Machine-learning estimates for known or invented materials (not simulated directly).

ML-r²SCAN with HSE06 band edges run on monoclinic BIT, Cl substitutional on O, in the growth limit that most favours this defect (remark: further charges may be stable) finished: midgap formation energy = 1.42 eV
ML-r²SCAN+rVV10 with HSE06 band edges run on SrSnSb2 (space group No. 122), P substitutional on Sb, in the growth limit that most favours this defect (remark: further charges may be stable) finished: midgap formation energy = 0.22 eV
ML-r²SCAN+rVV10 with HSE06 band edges run on MgCdTeSe (space group No. 160), F substitutional on Se, in the growth limit that most favours this defect (remark: further charges may be stable) finished: midgap formation energy = 1.69 eV
ML-r²SCAN with HSE06 band edges run on TbSF (space group No. 129), Zr substitutional on Tb, in the growth limit that most favours this defect (remark: further charges may be stable) finished: midgap formation energy = -0.09 eV
an ML model of the study of a defect (r²SCAN+rVV10, against HSE06's band edges) run on Al2BiP (space group No. 122), Se substitutional on P (remark: further charges may be stable) finished: mid-gap defect formation energy in the most favourable chemical-potential limit = 0.39 eV
ML-r²SCAN with HSE06 band edges run on calcium molybdenum oxide (CaMoO4) (space group No. 88), Tb substitutional on Ca, in the growth limit that most favours this defect (remark: further charges may be stable) finished: midgap formation energy = -1.26 eV
ML-r²SCAN+rVV10 with HSE06 band edges run on ordered HfSe0.5S1.5 (space group No. 12), S interstitial, in the growth limit that most favours this defect (remark: further charges may be stable) finished: midgap formation energy = 1.49 eV
ML-r²SCAN+rVV10 with HSE06 band edges run on zirconium oxide sulfide (ZrOS) (space group No. 160), O-on-S antisite defect, in the growth limit that most favours this defect (remark: further charges may be stable) finished: midgap formation energy = 1.05 eV